Estimated by a model fitted to DFT

At the ML-predicted r2SCAN level, interstitial As diffusion in YF3 (Pnma) (orthorhombic, charge +1) shows a rate-limiting migration barrier of 1 eV. At the ML-predicted HSE06 level, interstitial Cr diffusion in BN (P63/mmc) (hexagonal, charge +2) shows a long-range migration barrier of 0.36 eV. According to ML-predicted HSE06, the Ni interstitial with charge +1 in 3C-SiC has a diffusion barrier of 1.94 eV. According to ML-predicted r2SCAN, vacancy-mediated sulfur diffusion in TiSi2 (Fddd) (C54, on Ti's site, paired with a vacancy of Ti) has a migration barrier of 3.74 eV. According to estimated HSE06, Ca_Zr + V_Zr complex, q = -6 in tetragonal ZrO2 has a long-range migration barrier of 2.95 eV. According to ML-predicted HSE06, Sc atom at an interstitial site in the +3 charge state in InGaZnO4 (ordered crystalline) has an energy barrier for diffusion (excluding formation) of 1.38 eV. At the ML-estimated HSE06 level, the Si_O–V_O complex with charge +2 in Al2O3 (θ-phase) shows an activation energy for migration of 2.63 eV. At the surrogate r2SCAN level, phosphorus migration by the vacancy mechanism in GaN (P63mc) (wurtzite, on Ga's site, paired with a vacancy of Ga, charge -3) shows a migration enthalpy of 2.85 eV. According to ML-r2SCAN, Fe migration by the vacancy mechanism in GaAs (F-43m) (zinc-blende, on Ga's site, paired with a vacancy of Ga, charge -3) has a migration barrier of 1.95 eV. At the ML-r2SCAN level, vacancy-assisted Ta on Zn sites (with V_Zn) with charge -1 in zinc-blende ZnS shows a migration barrier of 1.71 eV. At the ML-estimated r2SCAN level, Ta interstitial, q = +4 in ZnSe (F-43m) (zinc-blende) shows a rate-limiting migration barrier of 1.69 eV. According to surrogate r2SCAN, Pd_int in charge state +2 in β-Si3N4 has a long-range migration barrier of 0.32 eV. At the estimated r2SCAN level, Re_i in charge state +2 in hexagonal La2O3 shows a migration barrier of 1.85 eV. At the ML-predicted HSE06 level, the Pd interstitial [+2] in SnO (tetragonal) shows a migration barrier of 0.87 eV. At the surrogate r2SCAN level, K substituting Ge and migrating via a Ge vacancy with charge -2 in germanium shows a migration barrier of 2.09 eV. According to ML-HSE06, the +1 state of O-site Te with an adjacent O vacancy in SiO2 (α-quartz) has a migration barrier of 4.65 eV.